{"formula": "BeMn2F6", "sg": "C2/c", "case": "(110) surface", "xc": "ML-r²SCAN+U+rVV10", "γ_surf [J/m²]": 0.59}
{"formula": "amorphous SiO2/HfO2 gate stack with 75% Lu–25% Tl oxide dipole layer", "xc": "ML-r²SCAN", "remark": "a learned potential made the glass; this method failed a lab check; the HfO2 is largely crystalline", "gate threshold voltage shift [V]": -0.482}
{"formula": "P-6m2 WC(11-20) on P-3m1 CaZn2P2(0001)", "xc": "ML-r²SCAN+rVV10", "remark": "this method failed a lab check", "W_sep [J/m²]": 2.27}
{"formula": "Ru2Si/β-Ga2O3 (001) Schottky contact", "xc": "ML-r²SCAN", "interface energy [J/m²]": 1.71}
{"formula": "Au(111) on LaInO3(100) (orthorhombic perovskite structure)", "xc": "ML-r²SCAN+rVV10 with HSE06 band edges", "n-type SBH [eV]": 2.10}
{"formula": "KScP2S7", "sg": "C2, No. 5", "case": "at 300 kelvin", "xc": "ML-r²SCAN", "lattice thermal conductivity without isotope scattering [W m⁻¹ K⁻¹]": 0.60}
{"formula": "zinc (0001) contact to monolayer zirconium nitride chloride", "xc": "ML-r²SCAN+rVV10", "unrelaxed work of separation W_sep [J/m²]": 0.31}
{"formula": "C7H11NO4S", "sg": "P-1, No. 2", "case": "(201) slab, from the bulk band edges", "xc": "ML-HSE", "ionisation energy [eV]": 6.82}
{"formula": "interface of gallium arsenide with AlAsSb (Sb fraction 0.125), pseudomorphic on Si0.5Ge0.5(001)", "xc": "ML-HSE06+SOC", "remark": "this method failed a lab check", "E_c(AlAs0.875Sb0.125) - E_c(GaAs) [eV]": -0.10}
{"formula": "iridium (110) contact to monolayer hafnium disulfide", "xc": "ML-r²SCAN+rVV10", "unrelaxed work of separation W_sep [J/m²]": 2.07}
{"formula": "HgGa2GeAs4", "sg": "I-4, No. 82", "xc": "ML-r²SCAN", "bulk modulus B [GPa]": 67}
{"formula": "SrZr0.25Sn0.75O3/SrSnO3 on SrZr0.25Sn0.75O3(001)", "xc": "an ML model of a dielectric-dependent hybrid+SOC", "remark": "this method failed a lab check", "E_c(SrSnO3) - E_c(SrZr0.25Sn0.75O3) [eV]": -1.19}